{"formula": "Ca3MgO4", "sg": "Cmmm, no. 65", "case": "Li dopant on a Mg site, at the allowed chemical potentials that minimize its formation energy", "xc": "ML-r²SCAN with HSE06 band edges", "remark": "further charges may be stable", "formation energy for E_F in the middle of the band gap [eV]": -0.87}
{"formula": "Cu2ZnSiSe4", "sg": "Pc, no. 7", "case": "Al dopant on a Si site", "xc": "ML-r²SCAN with HSE06 band edges", "remark": "further charges may be stable", "acceptor ionization energy (0/-) [eV]": 0.06}
{"formula": "MoSe3 (2L)", "xc": "ML-r²SCAN+rVV10", "remark": "this method failed a lab check", "work of separation [J/m^2]": 0.336}
{"formula": "BN", "sg": "P6_3mc, no. 186", "case": "H at an interstitial site", "xc": "ML-r²SCAN with HSE06 band edges", "remark": "further charges may be stable", "(+/0) thermodynamic transition level above the valence band edge [eV]": 3.69}
{"formula": "CdTe(110) grown on Mo2C(111)", "xc": "ML-r²SCAN+rVV10", "remark": "this method failed a lab check", "work of separation [J/m^2]": 1.97}
{"formula": "amorphous Si67Al21B12 oxynitride with 54% N", "xc": "ML-r²SCAN+rVV10", "remark": "a learned potential made the glass", "dens. [g/cm^3]": 2.77}
{"formula": "Cs4CdBi2Si20", "sg": "P4_2/mmc, no. 131", "case": "temperature: 300", "xc": "ML-DFT-r2SCAN", "directionally averaged lattice thermal conductivity κ_l at 300 K for a monoisotopic composition (Peierls–Boltzmann equation, r2SCAN) [W/(m·K)]": 3.18}
{"formula": "CuPd3", "sg": "P6_3/mmc, no. 194", "xc": "ML-DFT-r2SCAN", "enthalpy of formation [eV/atom]": -0.02}